Learned estimates of DFT results for materials that may not exist.

According to ML-DFT (r2SCAN), NdAl(BO3)2 in R-3 has a shear elastic modulus of 72 GPa.

According to ML-DD-RSH-CAM, the point defect N_S in BPSeS2 in P-1, #2 (remark: further charges may be stable) has a (-1/0) charge transition level above the VBM of 1.12 eV.